| formula | symmetry | method | electron effective mass m_n* (density of states) [m0] |
|---|---|---|---|
| ThS2Br2 | C2/m | ML-r²SCAN+rVV10 | 4 |
| Rb₄Mg₃H₁₀ (rubidium magnesium hydride) | I4/mmm | ML-r²SCAN | 0.9 |
| Rb₃Sc₂CrO₆ (rubidium scandium chromium oxide) | C2/m | ML-r²SCAN | 3 |
| Tl₃Ba₂PaS₆ (thallium barium protactinium sulfide) | C2/m | ML-r²SCAN+rVV10 | 16 |
| Rb₂Gd₂CeO₆ (rubidium gadolinium cerium oxide) | P-1 | ML-r²SCAN | 38 |
| UO2 | Fm-3m | ML-r²SCAN | 7 |
| C₁₂H₁₀INO | P-1 | ML-r²SCAN+rVV10 | 6 |
| AlCd₂LiSiP₄ | P-1 | ML-r²SCAN | 0.6 |
| C₇H₂Cl₃N | P2₁/c | ML-r²SCAN+rVV10 | 6 |
| BiFe3O8 | Cmc21 | ML-r²SCAN+U | 3 |
| Li₂AlS₄ (lithium aluminum sulfide) | Cmcm | ML-r²SCAN+U | 1.8 |
| CuSbTe₂ | Pnma | ML-r²SCAN+rVV10 | 0.8 |